Machine-learning estimates, not calculations

- trigonal NiTe2(0001) on cubic Ir(111): ML-r²SCAN+rVV10 work of separation W_sep 2.16 J m⁻²
- cubic V3Sb(111) on rhombohedral CrGeTe3(0001): ML-r²SCAN+rVV10 (remark: this method failed a lab check: work of separation) work of separation W_sep 2.2 J m⁻²
- orthorhombic W2C(010) on orthorhombic Si2N2O(110): ML-r²SCAN+rVV10 (remark: this method failed a lab check: work of separation) work of separation W_sep 3.18 J m⁻²
- Na(110) on IrO2(110) (rutile structure): ML-r²SCAN+rVV10 (remark: this method has passed no lab check, and failed one on pairs that react) work of separation W_sep 2.2 J m⁻²
- cubic Pd3Sn(111) on TiSi2(001) (Fddd): ML-r²SCAN+rVV10 work of separation W_sep 3.22 J m⁻²
- cubic ThN(111) on trigonal IrGe4(0001): ML-r²SCAN+rVV10 work of separation W_sep 3.5 J m⁻²
- rhombohedral MgPdF6(01-12) on trigonal AlPO4(10-10): ML-r²SCAN+rVV10 work of separation W_sep 1 J m⁻²
- hexagonal Ta2AlC(0001) on B2 HoRh(110): ML-r²SCAN+rVV10 work of separation W_sep 3.97 J m⁻²
- hexagonal AuSn(10-10) on orthorhombic MgB4(001): ML-r²SCAN+rVV10 (remark: this method failed a lab check: work of separation) work of separation W_sep 1.85 J m⁻²
- FeB-type ZrGe(001) on orthorhombic Ir3Si4(100): ML-r²SCAN+rVV10 work of separation W_sep 2.54 J m⁻²
- rhombohedral NaInSe2(01-12) on hexagonal CdS(0001)A: ML-r²SCAN+rVV10 work of separation W_sep 1.27 J m⁻²
- WC-type MoP(10-11) on tetragonal Ti2N(110): ML-r²SCAN+rVV10 work of separation W_sep 4.48 J m⁻²